Surrogate-model predictions

Crystal	Theory	Remark	Ideal work of separation (W_sep) [J/m^2]
orthorhombic CaAg(111) covered by C49 ZrSi2(010)	ML-estimated r2SCAN+rVV10	-	2.14
I41/a BaMoO4(101) on P63/mmc InGaO3(0001)	ML-estimated r2SCAN+rVV10	-	0.37
trigonal SrMg2Bi2(0001) covered by β-Mg2V2O7(001)	ML-estimated r2SCAN+rVV10	-	0.84
rhombohedral As(0001) covered by orthorhombic RuB2(001)	ML-estimated r2SCAN+rVV10	-	1.7
hexagonal WS2(0001) covered by L12 NbIr3(111)	ML-estimated r2SCAN+rVV10	this method failed a lab check: work of separation	1.39
cubic ScF3(100) covered by hexagonal Mg(0001)	ML-estimated r2SCAN+rVV10	this method failed a lab check: work of separation	0.55
Pnnm PtGe2(010) on Pm-3m Ti3AlC(100)	ML-estimated r2SCAN+rVV10	-	2.87
monoclinic Bi2Se3O10(110) covered by rock-salt HoS(100)	ML-estimated r2SCAN+rVV10	this method failed a lab check: work of separation	1.53